Estimates, from a fitted model

For each compound: ML-estimated a-axis lattice constant [ångströms]; ML-estimated average atomic volume [Å³]; ML-estimated highest phonon frequency [cm⁻¹]; ML-estimated volume modulus [GPa]; ML-estimated Debye characteristic temperature [kelvin]
Ag4SrP2 (No. 166) = 4.571 19.68 261 66 210
HfV2Tl4 (I4/mmm) = 7.37 20.6 226 84 210
LaSn2Pd3 (P6/mmm) = 5.648 20.4 189 101 230
SmSi2Ru3 (No. 191) = 5.708 15.92 427 178 420
K4CoW4S15 (P-3) = 9.15 25.4 500 19.5 180
WBi2Ag2NiO8 (No. 147) = 6.73 13.49 788 87 250
Cs2CaRuC6N6 (No. 225) = 9.71 19.95 2126 38.5 250
CsLuO2 (No. 166) = 3.419 17.63 493 91 290
Au0.7Co0.3 (No. 225) = 3.762 15.23 196 167 200
Zr2SrSi2 (No. 139) = 4.484 22.5 372 79 350
SnLu (No. 141) = 4.161 25.3 151 71 230
Cr2LuSi2 (No. 139) = 3.888 15.72 415 118 410
CeAl2Cu2 (I4/mmm) = 4.398 18.09 333 89 330
Zn3Al (No. 221) = 4.341 15.40 261 75 330
MgNi2Ge0.06As1.94 (I4/mmm) = 4.001 15.12 304 97 300
SmNiIr (P-62m) = 6.86 17.09 226 144 240